Estimates for ideal, clean interfaces

| compound | functional | remark | ideal work of separation [J m⁻²] |
|---|---|---|---|
| film of RuAl (110) on LiZnP (110) | ML-r²SCAN+rVV10 | this method failed a lab check: work of separation | 2.49 |
| film of orthorhombic BiVO4 (010) on AlGa3N4 (010) [wurtzite (11-20)] | ML-r²SCAN+rVV10 | - | 1.72 |
| film of SrRuO3 (010) on TiAl3 (001) | ML-r²SCAN+rVV10 | - | 4.83 |
| I4/mcm CoSn2(101) on P63/mmc Er(0001) | ML-r²SCAN+rVV10 | - | 2.8 |
| film of Pd2B (010) on Ca4P2O (001) | ML-r²SCAN+rVV10 | this method failed a lab check: work of separation | 1.9 |
| film of TiSi2 (010) (Cmcm) on SrHfO3 (010) | ML-r²SCAN+rVV10 | this method failed a lab check: work of separation | 1.65 |
| P-6m2 NbN(10-11) on P-3m1 BaMg2P2(0001) | ML-r²SCAN+rVV10 | this method failed a lab check: work of separation | 2.25 |
| Fm-3m La(111) on P63/mmc MgMoN2(0001) | ML-r²SCAN+rVV10 | this method failed a lab check: work of separation | 2.28 |